Ga₄InMn₄ThO₁₇ (R3m) / ML-r²SCAN+U / electron effective mass m* 1.92 m_e
PtNb/a-Al₂O₃ stack / ML-r2SCAN (remark: a learned potential made the glass; this method failed a lab check) / eWF 4.34 eV
MgTi2O5 (Pmmn) / ML-r²SCANh / optical permittivity ε_opt 3.89
amorphous SiO₂-CaO-MgO (35 mol% CaO and 18 mol% MgO, balance SiO₂) / ML-r²SCAN with HSE06's shift (remark: a learned potential made the glass; this method failed a lab check) / predicted Tauc bandgap E_g 6.14 eV
MgCdCu₂O₄ (Pmn2₁), magnesium antisite on the cadmium site (MgCd) / ML-HSE06 (remark: further charges may be stable) / ε(+/0) − E_v 0.08 eV
Ru₃Sc₂Mg₄C₃ (C2) / ML-r2SCAN / bulk resistivity at room temperature 38.9 μΩ-cm
GaAs0.4375P0.5625/In0.625Al0.375P on GaAs(001) / ML-HSE06+SOC (remark: this method failed a lab check) / CBM of In₀.₆₂₅Al₀.₃₇₅P relative to GaAs₀.₄₃₇₅P₀.₅₆₂₅ 0.04 eV
AlSbO4 (Cmmm) / ML-r²SCAN, quasi-harmonic to first order / r²SCAN orientation-averaged coefficient of linear thermal expansion at 300 K 4.6 ppm/K
GaFe₂ScS (Cmcm) / ML-r2SCAN / ω_p 2.14 eV
La₃SiTe₂ (Fddd) / ML-HSE06 / predicted VBM–CBM gap 0.00 eV
Y6In23 (Fm-3m) / ML-r2SCAN / bulk elastic modulus 57 GPa
MoNbAlO₇ (Pnma) / ML-r²SCAN+rVV10 / effective mass of a hole (m*_h) 3.9 m_e
copper(001)/La-ended lanthanum oxyorthosilicate (010) stack / ML-r²SCAN+rVV10 (remark: this method failed a lab check) / work of interfacial separation per unit area 0.94 J/m²
amorphous Si62B19Al19 oxide / ML-r²SCAN with HSE06's shift (remark: a learned potential made the glass; this method failed a lab check) / predicted Tauc bandgap E_g 7.25 eV
copper selenate (P2/c), Cu_Se + Se_Cu antisite pair, charge: 0 / ML-r2SCAN / defect formation energy E_form of a closely spaced antisite pair 2.74 eV
amorphous Si70Mg25Al5 oxide / ML-r²SCAN+rVV10 (remark: a learned potential made the glass) / formation energy per atom -2.98 eV/atom
Er2TiMn3Ga10Os3 (R3) / ML-r2SCAN / bulk elastic modulus 125 GPa
HfCo₃ (Pm-3m) / ML-HSE06 / predicted VBM–CBM gap 0.00 eV
Al₂Cu₂Se₃S (C2), manganese incorporated on the aluminum sublattice (MnAl) / an ML model of the study of a defect (r²SCAN, against HSE06's band edges) (remark: further charges may be stable) / mid-gap defect formation energy in the most favourable chemical-potential limit -0.19 eV
amorphous Ge52Se21S27 / ML-r²SCAN+rVV10 (remark: a learned potential made the glass) / Young's modulus 35.5 GPa
silver tantalate/yttrium scandate heterojunction on a (001) PbSnO₃ substrate / an ML model of a dielectric-dependent hybrid+SOC (remark: this method failed a lab check) / CBM of YScO₃ relative to AgTaO₃ 2.56 eV
titanium disulfide/ML gallium telluride contact / ML-r²SCAN+rVV10 / unrelaxed work of separation W_sep 0.24 J/m²
P63/mmc GaSe(0001) on R-3m Bi2Se3(0001) / ML-r²SCAN+rVV10 with HSE06 band edges / VBM of GaSe relative to Bi₂Se₃ 0.33 eV
Zn₂Pt₃(120) (Pmmm) / ML-r2SCAN / surface energy γ 1.52 J/m²